# Approximate values from a learned model for possibly hypothetical materials

[ML-r²SCAN shifted to the HSE06 gap] cubic La2Ge2S7 in Fd-3m, no. 227: ideal solar cell efficiency for a 0.5 μm thick absorber with direct absorption only = 16.8 %
[ML-r²SCAN+rVV10] tetragonal Sn5Te2AsSe2 in P42/mnm, no. 136: Im ε_inter at ħω = 1.25 eV = 31.3